Estimated by a model fitted to DFT

Calculations on C on Si's site next to Se on O's site in α-quartz SiO2 (P3221) with ML-estimated HSE06 (remark: shallow levels aren't counted) yield a transition level below conduction band (0/-2) of 0.64 eV.
With ML-predicted HSE06, we obtain for the cadmium-nickel pair (Cd_Zn–Ni_i) in zincite (zinc monoxide) (remark: shallow levels aren't counted) a transition level below conduction band (+2/+1) of 1.64 eV.
With estimated HSE06, we obtain for the sulfur-carbon pair (S_P–C_i) in zinc blende gallium monophosphide (remark: shallow levels aren't counted) a transition level below conduction band (0/-1) of 1.08 eV.